Surrogate-model predictions

Compound  Method  Work of separation (WoS) [J m⁻²]
CuAlO2(11-20) (P63/mmc) on top of Zn2PN3(100) (Cmc21)  ML-estimated r²SCAN+rVV10  1.65
LiRhO2(0001) (R-3m) on top of FeAs2(001) (Pnnm)  ML-estimated r²SCAN+rVV10  1.12